# Estimates from a network trained on simulations for known or invented materials

## Ac2H2SeS (P-3m1)
ML-HSE06 hybrid DFT results
electronic permittivity: 5.80